Estimates for ideal, clean interfaces

Task: estimate the surrogate r2SCAN+rVV10 result for In (101) on orthorhombic perovskite-structured YAlO3 (001) (remark: this method failed a lab check: a work of adhesion's change between two substrates).
Answer: interface separation energy 0.77 J/m2

Q: What does surrogate r2SCAN+rVV10 give for a film of P6_3/mmc Er (10-10) on I4/mcm W2B (001)?
A: The work of separation per unit area is 3.97 J/m2.